Q: What does ML-r²SCAN give for Ir32Ni50Ta18 metallic glass (remark: a learned potential made the glass)?
A: The formation energy per atom is -0.1 eV atom⁻¹.

Task: estimate the ML-r2SCAN+rVV10 with HSE06 band edges result for nickel germanide (101) on cuprous chromite (11-20) (remark: this method failed a lab check).
Answer: φ_Bn 1.9 eV

Task: estimate the ML-r2SCAN+rVV10 result for a-Si0.86Al0.14OxNy (N/(N+O) = 0.39) (remark: a learned potential made the glass).
Answer: mass per unit volume 2.7 g/cm³

Task: estimate the ML-r²SCAN result for BaCaPrTaO6(111) surface in C2/m (remark: 4f levels left out).
Answer: E_vac − E_VBM 5.4 eV

Task: estimate the ML-r2SCAN+rVV10, from the Fermi surface result for Ba2Ag3BiSb4 in P-4m2.
Answer: mean free-carrier plasma frequency ω_pl 4.3 eV

Q: What does an ML model of the study of a defect (r2SCAN+rVV10, against HSE06's band edges, with one trapped carrier's self-interaction removed) give for Sm on Pb's site in PbO in Pbcm (remark: further charges may be stable)?
A: The ΔE_f of the defect at midgap under optimal growth conditions for its formation is 0.7 eV.

Task: estimate the ML-r2SCAN+rVV10 result for Sc3HfBi4 in Cmmm.
Answer: estimated band gap E_g 0.0 eV

Q: What does ML-r²SCAN give for HoAgAl(11-28) surface in P63/mmc?
A: The E_vac − E_F is 3.5 eV.

Task: estimate the ML-r²SCAN result for the Si–Zn antisite pair in SrZn2Si2O7 in Cmcm (charge: 0).
Answer: antisite pair formation energy (nearby sites) 2.3 eV

Task: estimate the ML-r2SCAN+rVV10 with HSE06 band edges result for dysprosium (10-10) on calcium hexafluoroplatinate (01-12) (remark: this method failed a lab check; 4f levels left out).
Answer: φ_Bn 1.2 eV

Task: estimate the ML-r²SCAN result for a TiRe contact on CdZnTe2 (110).
Answer: interfacial energy 0.7 J/m²

Task: estimate the ML-r²SCAN result for the (110) surface of SrZn2SiBi2O8 in P42/mbc.
Answer: specific surface energy 0.7 J/m²

Q: What does ML-HSE06 with spin-orbit coupling where it matters, averaged at 300 K, over all directions give for PtN2 in Pa-3?
A: The average effective mass of holes with the HSE06 hybrid functional is 0.4 mₑ.

Q: What does ML-r²SCAN give for Cu3MgS8 in R-3 (remark: without LO-TO splitting)?
A: The highest-frequency Γ mode without LO–TO splitting is 479 cm^-1.

Task: estimate the ML-r²SCAN result for RhIrAs in F-43m.
Answer: formation energy -0.3 eV atom⁻¹

Task: estimate the ML-r²SCAN result for Zn3Ga6P8Ir3 in I4/m.
Answer: bulk modulus B_0 113 GPa

Q: What does ML-r²SCAN give for Li3Mg2SbO6 in P3112?
A: The bulk modulus B_0 is 115 GPa.

Q: What does ML-r²SCAN give for amorphous Si57Ta23Sc20 oxynitride with 9% N (remark: a learned potential made the glass)?
A: The estimated E_gap (incl. tail states) is 3.4 eV.

Task: estimate the ML-r²SCAN result for Y2Pt4SbGe3 in P-4m2.
Answer: bulk modulus B_0 136 GPa

Task: estimate the ML-HSE result for Ta9WO25 in C2.
Answer: m_h 15 mₑ

Task: estimate the ML-r²SCAN result for Rh6Ag3Cd(31-1) surface in P21/m.
Answer: specific surface energy 1.5 J/m²

Task: estimate the ML-r²SCAN result for CsPbVSe4 in Pnma (remark: without LO-TO splitting).
Answer: highest-frequency Γ mode without LO–TO splitting 395 cm^-1

Q: What does ML-r2SCAN+U and HSE06 give for Li2Mn3Cl8 in R-3m?
A: The electronic part of the relative permittivity (ε_el) is 2.9.

Task: estimate the ML-r2SCAN+rVV10 result for zinc telluride (111)B covered by silicon triboride (110), coincidence cell 2 (remark: this method failed a lab check).
Answer: work of separation 1.6 J/m²

Task: estimate the ML-HSE result for ordered Ba0.5Ca0.5O2 in P-1.
Answer: estimated band gap E_g 4.5 eV

Q: What does ML-r2SCAN+rVV10 give for InGaSb2 (001) [zincblende (100)] covered by tin selenide (100) (Pnma) (remark: this method failed a lab check)?
A: The work of separation is 0.5 J/m².

Q: What does ML-r²SCAN give for crystalline Ti3V on amorphous SiO2 (remark: a learned potential made the glass; this method failed a lab check)?
A: The WF_eff is 3.7 eV.

Task: estimate the ML-HSE06 on a learned potential's paths result for uranium vacancy (Vac_U) diffusion in UAl4C4 in I4/m (ion charge: 3, path: the easiest).
Answer: migration energy 3.3 eV

Task: estimate the ML-r2SCAN+rVV10 result for RuBi3(001) surface in P21/c.
Answer: specific surface energy 0.5 J/m²

Task: estimate the ML-HSE result for Sr2AlSbO5(120) surface in Pca21 (from the bulk band edges).
Answer: E_vac − E_VBM 5.6 eV

Q: What does ML-r²SCAN give for SrZrIr2Ge4 in Amm2?
A: The bulk modulus B_0 is 116 GPa.

Q: What does ML-RPBE give for Ni7Ge(311) surface in Fm-3m?
A: The RPBE ΔE_ads(*C) is 1.8 eV.